Estimated by a model fitted to DFT

According to ML-predicted r²SCAN+rVV10, P-6m2 MoP(10-10) on P-3m1 MgBe2N2(10-11) (remark: this method failed a lab check: work of separation) has a work of separation (WoS) of 0.7 J m⁻².

According to ML-predicted r²SCAN+rVV10, CoAl(110) (Pm3̄m) with a NiS(022̄1) (R3m) overlayer has a work of separation (WoS) of 2.5 J m⁻².

According to ML-predicted r²SCAN+rVV10, AgScO₂(0001) (R3̄m) with a ZrRh₃(111) (Pm3̄m) overlayer (remark: this method failed a lab check: work of separation) has a work of separation (WoS) of 2 J m⁻².

According to ML-predicted r²SCAN+rVV10, TiW(111) (Fd3̄m) [bcc (111)] with an Y₂BiO₂(103) (I4/mmm) overlayer has a work of separation (WoS) of 2.1 J m⁻².

At the ML-predicted r²SCAN+rVV10 level, TbMg(110) (Pm3̄m) with a Ti₆Ge₅(010) (Ibam) overlayer shows a work of separation (WoS) of 2.3 J m⁻².

At the ML-predicted r²SCAN+rVV10 level, CaF₂(110) (Fm3̄m) with a Nb₄O₅(100) (P4₂/nmc) overlayer (remark: this method failed a lab check: work of separation) shows a work of separation (WoS) of 1.3 J m⁻².

At the ML-predicted r²SCAN+rVV10 level, PrB₆(111) (Pm3̄m) with a Cu₃Ge(100) (Pmmn) overlayer shows a work of separation (WoS) of 1.7 J m⁻².

According to ML-predicted r²SCAN+rVV10, Li(110) (Im3̄m) with a NbGa₃(001) (I4/mmm) overlayer has a work of separation (WoS) of 2 J m⁻².

According to ML-predicted r²SCAN+rVV10, MgSiAs₂(001) (I4̄2d) with a BaZnOS(010) (Cmcm) overlayer has a work of separation (WoS) of 0.8 J m⁻².

At the ML-predicted r²SCAN+rVV10 level, RuS₂(100) (Pa3̄) with a PbClF(001) (P4/nmm) overlayer shows a work of separation (WoS) of 0.8 J m⁻².

At the ML-predicted r²SCAN+rVV10 level, Pm-3m CuAu3(100) on Pm-3m ScPd3(100) shows a work of separation (WoS) of 4 J m⁻².

At the ML-predicted r²SCAN+rVV10 level, P63/mmc V2AlC(0001) on R-3m KLaS2(10-11) (remark: this method failed a lab check: work of separation) shows a work of separation (WoS) of 1.7 J m⁻².